Machine-learning estimates, not calculations

A complex of Ti substituting for Hf and a H atom at an interstitial site in polar orthorhombic HfO2 was studied in ML-predicted HSE06, where its binding energy of the pair in charge state -2 equals 0.03 eV.

Within ML-HSE06, a nearest-neighbor pair of Sc on the Zr site and In replacing a Zr atom in monoclinic ZrO2 is found to have a reaction energy gain for In_Zr(0) + Sc_Zr(0) → In_Zr–Sc_Zr(0) of 1.02 eV.

Y substituting for Hf beside a S atom occupying an O site in hafnon (HfSiO4) was studied in surrogate HSE06, where its binding energy with pair and constituents neutral equals 1.7 eV.

A S_As substitution paired with an extra, interstitial nitrogen atom in ZB GaAs was studied in ML-predicted HSE06, where its binding energy in the neutral charge state equals 1.53 eV.

A complex of Ge at a Ce site and a H atom at an interstitial site in ceria (CeO2) (Fm-3m) was studied in ML-estimated HSE06, where its binding energy (positive if they attract) (Ge_Ce(0) + H_i(+1) → Ge_Ce–H_i(+1)) equals 0.7 eV.

The Cl-on-O substitution paired with a single Ge atom replacing In at nearest-neighbour distance in bixbyite In2O3 was studied in ML-predicted HSE06, where its binding energy (positive if they attract) (between neutral defects) equals -0.34 eV.

A complex of N on the O site and a Na atom at an interstitial site in alpha-Al2O3 was studied in ML-predicted HSE06, where its binding energy, neutral complex from neutral partners equals 5.79 eV.

Within surrogate HSE06, a complex of sulfur substituting for carbon and a copper interstitial in 4H-SiC is found to have a binding energy (attraction positive) for S_C(+1) + Cu_i(-1) → S_C–Cu_i(0) of 1.17 eV.

Li replacing a Hf atom beside a Ca_Zr substitution in HfZrO4 (Pc) (an ordered alloy) was studied in surrogate HSE06, where its binding energy with the Fermi level at the host's own trapped hole's level equals 1.46 eV.

Within surrogate HSE06, S occupying one O site directly beside the Be_Ge substitutional defect in quartz-type GeO2 is found to have a charge-conserving binding energy for Be_Ge(0) + S_O(+1) → Be_Ge–S_O(+1) of 3.62 eV.

The Zn_W-Zr_W pair in 2H-WSe2 was studied in ML-HSE06, where its pair binding energy (Zn_W(-1) + Zr_W(-2) → Zn_W–Zr_W(-3)) equals -0.37 eV.

Ag on the Si sublattice as a nearest neighbour of Hf occupying one Si site in alpha-quartz SiO2 was studied in ML-predicted HSE06, where its binding energy (positive if they attract) (Fermi level at the conduction band's bottom) equals 0.21 eV.